Estimated by a model fitted to DFT

We ran surrogate HSE06 on the complex formed by the sodium interstitial and a native silicon interstitial in Si (remark: shallow levels aren't counted) and found that its (+3/+1) defect level above the top of the valence band is 0.16 eV.
We ran ML-estimated HSE06 on the complex formed by antisite hafnium on the oxygen sublattice and a vacant oxygen site in monoclinic HfO2 (P21/c) (remark: shallow levels aren't counted) and found that its (+6/+4) defect level above the top of the valence band is 2.64 eV.
We ran estimated HSE06 on the complex formed by a strontium dopant on a gallium site and a zirconium dopant on a gallium site in GaN (remark: shallow levels aren't counted) and found that its (+1/0) defect level above the top of the valence band is 0.32 eV.
We ran ML-HSE06 on the complex formed by an aluminum dopant on a tin site and a tellurium dopant on an oxygen site in rutile O2Sn (P42/mnm) (remark: shallow levels aren't counted) and found that its (+3/+1) defect level above the top of the valence band is 1.22 eV.
We ran ML-predicted HSE06 on the complex formed by an arsenic dopant on a zirconium site and a tungsten dopant on a zirconium site in baddeleyite (O2Zr) (remark: shallow levels aren't counted) and found that its (0/-1) defect level above the top of the valence band is 3.84 eV.
When the complex formed by a hafnium dopant on a strontium site and a magnesium dopant on a titanium site in tetragonal O3SrTi (I4/mcm) is calculated with estimated HSE06 (remark: shallow levels aren't counted), the (+2/0) defect level above the top of the valence band is 0.7 eV.
We ran surrogate HSE06 on the complex formed by a silicon dopant on a nitrogen site and a titanium dopant on an aluminum site in AlN (remark: shallow levels aren't counted) and found that its (+3/+2) defect level above the top of the valence band is 0.7 eV.
When the complex formed by a tantalum dopant on a hafnium site and a titanium dopant on a hafnium site in ordered Hf0.5Zr0.5O2 (Pc) (alloy in an ordered configuration) is calculated with ML-HSE06 (remark: shallow levels aren't counted), the (+1/0) defect level above the top of the valence band is 3.56 eV.
We ran ML-estimated HSE06 on the complex formed by a calcium dopant on a tungsten site and a vacant tungsten site in 2H-Se2W (P63/mmc) (remark: shallow levels aren't counted) and found that its (0/-1) defect level above the top of the valence band is 0.65 eV.
We ran ML-estimated HSE06 on the complex formed by a carbon dopant on a lanthanum site and a calcium dopant on a lanthanum site in A-type La2O3 (remark: shallow levels aren't counted) and found that its (+1/0) defect level above the top of the valence band is 0.89 eV.
We ran ML-estimated HSE06 on In on Mg's site next to Ti on Mg's site in MgO (Fm-3m) (remark: shallow levels aren't counted) and found that its (+3/+2) defect level above the top of the valence band is 2.65 eV.
We ran surrogate HSE06 on the complex formed by a carbon dopant on a silicon site and a niobium dopant on a silicon site in α-quartz O2Si (remark: shallow levels aren't counted) and found that its (+1/0) defect level above the top of the valence band is 4.23 eV.
When the complex formed by a carbon dopant on an oxygen site and a tellurium dopant on an oxygen site in hafnon (HfO4Si) is calculated with ML-estimated HSE06 (remark: shallow levels aren't counted), the (0/-2) defect level above the top of the valence band is 4.34 eV.
When the complex formed by a substitutional platinum dopant and the vanadium interstitial in C (Fd-3m) is calculated with ML-estimated HSE06 (remark: shallow levels aren't counted), the (0/-1) defect level above the top of the valence band is 3.88 eV.
When the complex formed by a sulfur dopant on a nitrogen site and the chlorine interstitial in BN (F-43m) is calculated with ML-estimated HSE06 (remark: shallow levels aren't counted), the (+2/+1) defect level above the top of the valence band is 2.71 eV.
When Cl on C's site next to S on Si's site in 4H-SiC (P63mc) is calculated with surrogate HSE06 (remark: shallow levels aren't counted), the (+1/0) defect level above the top of the valence band is 2.57 eV.